Properties predicted by machine learning for materials that may not exist (not simulated directly)

When BeZnS2 (P213) is calculated with ML-r2SCAN, the r²SCAN bandgap excluding SOC is 3.74 eV.
When ScCrB4AsPO12 (R-3) is calculated with ML-r2SCAN, the estimated volume deformation potential of the band gap aV is -3.76 eV.
We ran ML-r2SCAN on AlV6Sn7O23 (P2/c) and found that its polaronic electron mass is 4.7 m0.
When the K_Sr defect in monoclinic Sr10Ca2Mg3As10 (C2/m) (growth conditions giving the lowest defect formation energy) is calculated with ML-r²SCAN+rVV10 with HSE06 band edges (remark: further charges may be stable), the defect formation energy ΔHD,q (q = -1, EF = EV) is 0.97 eV.
When tetragonal Mn3Ga4Te2Se5 (I-42d) is calculated with ML-HSE06, the linear birefringence is 0.026.
We ran ML-r2SCAN on monoclinic Zr4SiSb4As3 (P2/c) and found that its calculated density is 7.11 g cm⁻³.
When rhombohedral Cu2AlPtO6 (R3) is calculated with ML-HSE06, the maximum local magnetic moment is 0.72 Bohr magnetons.
We ran ML-r²SCAN+rVV10 and r²SCAN on monoclinic TaOAt3 (C2) and found that its energy-harvesting figure of merit FOM_max is 4.03 GPa.
We ran ML-r²SCAN with HSE06 band edges on the ZnO(10-10)–TiPt8 interface (remark: this method failed a lab check) and found that its p-type Schottky barrier is 2.51 eV.
When rhombohedral Sr9PrAl3Ni12Sn3 (R3m) is calculated with ML-r2SCAN, the volume is 22.8 Å^3/atom.
We ran ML-r²SCAN+rVV10 on orthorhombic KCuZrTe3 (Cmcm) and found that its cohesive energy per atom is 4.02 eV/atom.
When orthorhombic KLi6(BO3)2F (Pnma) is calculated with ML-r2SCAN, the θD (from mean phonon frequency) is 919 K.
We ran ML-r2SCAN on orthorhombic barium thioaluminate (Cccm) and found that its m*_DOS (electrons) is 0.80 m0.
We ran ML-r²SCAN+rVV10 on monoclinic Ba6Bi2PN (P21/c) and found that its B is 31 GPa.
We ran ML-r2SCAN on tetragonal Tl5SiC (P4/mmm) and found that its volume-normalized absorption cross section of a small nanosphere in water (400–700 nm) is 13.1 μm²/μm³.
When tetragonal Ta3Ru5 (I4/mcm) is calculated with ML-r2SCAN, the DOS(EF) is 0.552 per eV per atom.